{"formula": "K6YSb3", "sg": "P21/m", "case": "300 K", "xc": "ML-r²SCAN+rVV10", "τ_median of heat-conducting phonons [ps]": 7}
{"formula": "GaSbTe", "sg": "Cm", "case": "300 K", "xc": "ML-r²SCAN+rVV10", "τ_median of heat-conducting phonons [ps]": 29}
{"formula": "K2Ga2S5", "sg": "Cmcm", "case": "300 K", "xc": "ML-DFT-r2SCAN", "τ_median of heat-conducting phonons [ps]": 5}
{"formula": "ZnCd2Se3", "sg": "Cc", "case": "300 K", "xc": "ML-r²SCAN+rVV10", "τ_median of heat-conducting phonons [ps]": 61}
{"formula": "Rb5LiNiTi2O8", "sg": "C2/c", "case": "300 K", "xc": "ML-r²SCAN+U", "τ_median of heat-conducting phonons [ps]": 2.1}
{"formula": "La3MnWO6S3", "sg": "P63/m", "case": "300 K", "xc": "ML-DFT-r2SCAN", "τ_median of heat-conducting phonons [ps]": 10}
{"formula": "NiMnCr2O6", "sg": "R3", "case": "300 K", "xc": "ML-r²SCAN+U", "τ_median of heat-conducting phonons [ps]": 23}
{"formula": "SrAl4S7", "sg": "Pmn21", "case": "at 300 K", "xc": "ML-DFT-r2SCAN", "τ_median of heat-conducting phonons [ps]": 1.6}